Approximate values from a learned model for real and hypothetical materials (not calculations):

[ML-DFT (r2SCAN)] LaGa2Ni9 in P4/mmm: largest spin moment within a sphere = 0.56 μB
[ML-DFT (r2SCAN)] Hf2Sc2Mn2InCo7 in Cmmm: largest spin moment within a sphere = 3.38 μB
[ML-DFT (r2SCAN)] Sr2CoPdSi4 in Amm2: largest spin moment within a sphere = 0.90 μB
[ML-DFT (r2SCAN)] SrZnNiPdO4 in P-1: largest spin moment within a sphere = 1.55 μB
[ML-DFT (r2SCAN)] Y2CuGa3 in Cm: largest spin moment within a sphere = 0.18 μB
[ML-DFT (r2SCAN)] Hf3Mn2Sn in P4/mmm: largest spin moment within a sphere = 2.80 μB
[ML-DFT (r2SCAN)] Gd2MoO6 in P2/c: largest spin moment within a sphere = 6.91 μB
[ML-DFT (r2SCAN)] Ga2MnCu7P3 in I-4m2: largest spin moment within a sphere = 3.93 μB